Estimates for ideal, clean interfaces

| Formula | Functional | Remark | Work of separation [J/m2] |
|---|---|---|---|
| Cu3Ge(100) deposited on TlBiTe2(0001) | ML-predicted r2SCAN+rVV10 | this method failed a lab check: work of separation | 0.66 |
| t-ZrO2(001) deposited on rhombohedral Ga2O3(01-12) | ML-predicted r2SCAN+rVV10 | - | 2.43 |
| β-Co(100) deposited on TaB2(10-12) | ML-predicted r2SCAN+rVV10 | - | 3.9 |
| Co(0001) on La-ended La2SiO5(010) (X1 oxyorthosilicate structure) | ML-predicted r2SCAN+rVV10 | this method failed a lab check: a work of adhesion's change between two substrates | 1.16 |
| YZn(100) deposited on CaHBr(001) | ML-predicted r2SCAN+rVV10 | this method failed a lab check: work of separation | 0.34 |
| Nb(110) deposited on Ta5Si3(110) | ML-predicted r2SCAN+rVV10 | - | 4.41 |
| Ho2O3(110) deposited on PrAlO3(11-20) | ML-predicted r2SCAN+rVV10 | - | 2.14 |
| SiSe2(010) deposited on YF3(010) | ML-predicted r2SCAN+rVV10 | - | 0.23 |
| CuGaO2(01-12) deposited on Ba3P4(010) | ML-predicted r2SCAN+rVV10 | - | 0.87 |
| Al-terminated γ-LiAlO2-structured LiAlO2(101)/Mo(110) interface | ML-predicted r2SCAN+rVV10 | this method failed a lab check: a work of adhesion's change between two substrates | 2.14 |
| AlPO4(0001) deposited on Ca3VN3(010) | ML-predicted r2SCAN+rVV10 | - | 2.45 |
| LiPd(10-10) deposited on CeO2(111) | ML-predicted r2SCAN+rVV10 | this method failed a lab check: work of separation | 1.5 |
| Pm-3m ScAl3(100) on F-43m CdSe(100) | ML-predicted r2SCAN+rVV10 | this method failed a lab check: work of separation | 1.33 |
| hexagonal YSi2(10-10) deposited on AgCu2PS4(010) | ML-predicted r2SCAN+rVV10 | this method failed a lab check: work of separation | 0.69 |
| Pm-3m ScPt3(111) on P42/mnm CrO2(110) | ML-predicted r2SCAN+rVV10 | - | 2.12 |
| YPt2(110) deposited on Cd(10-10) | ML-predicted r2SCAN+rVV10 | - | 2.6 |
| Cmcm SrSn(111) on Pm-3m HfRu(100) | ML-predicted r2SCAN+rVV10 | - | 3.19 |
| tugarinovite-structured MoO2(010)/Y(0001) interface | ML-predicted r2SCAN+rVV10 | this method has passed no lab check, and failed one on pairs that react | 3.68 |
| Fd-3m LiGa(111) on P63/mmc Er(0001) | ML-predicted r2SCAN+rVV10 | - | 1.78 |
| Pd7Se4(100) deposited on K(100) | ML-predicted r2SCAN+rVV10 | - | 1.5 |
| CuBS2(110) deposited on CaSe(100) | ML-predicted r2SCAN+rVV10 | - | 0.33 |
| V3B4(001) deposited on Co2B(101) | ML-predicted r2SCAN+rVV10 | - | 4.82 |
| Im-3m Li(110) on Pnma Nb2C(100) | ML-predicted r2SCAN+rVV10 | - | 2.2 |
| P4/mmm FePd(101) on I4/mcm W5Si3(101) | ML-predicted r2SCAN+rVV10 | - | 3.87 |
| Cmcm Pd3Te2(021) on P42/nmc HfO2(001) | ML-predicted r2SCAN+rVV10 | this method failed a lab check: work of separation | 0.38 |
| W2B(101) deposited on PtGe2(101) | ML-predicted r2SCAN+rVV10 | - | 3.45 |
| I4/mmm MoSi2(110) on P63/mcm Zr5Si3(0001) | ML-predicted r2SCAN+rVV10 | - | 3.68 |
| MgAg(110) deposited on CaTi2O4(010) | ML-predicted r2SCAN+rVV10 | - | 1.68 |
| Ti3Al(10-10) deposited on ZrSi(001) | ML-predicted r2SCAN+rVV10 | - | 3.25 |
| I4/mmm VNi3(001) on P-3m1 Sm2O2Se(01-11) | ML-predicted r2SCAN+rVV10 | this method failed a lab check: work of separation | 2.2 |
| NaCl(100) deposited on cubic ZnS(100) | ML-predicted r2SCAN+rVV10 | - | 0.5 |
| P6/mmm La10Si8O3(10-10) on Pm-3m RuAl(110) | ML-predicted r2SCAN+rVV10 | - | 3 |